{"formula": "SrW₂GeO₈", "sg": "I4₁/a", "xc": "ML-r2SCAN+U", "hole effective mass [m_e]": 6}
{"formula": "BaLa2O4", "sg": "C2/c", "xc": "ML-r²SCAN", "estimated band-gap energy [eV]": 3.8}
{"formula": "LuInP₂Se₆ bilayer", "xc": "ML-r2SCAN+rVV10", "remark": "this method failed a lab check", "work of adhesion [J/m²]": 0.25}
{"formula": "WSSe (0 0 1)", "sg": "P-42m", "xc": "ML-r2SCAN+rVV10", "ionisation energy [eV]": 5.2}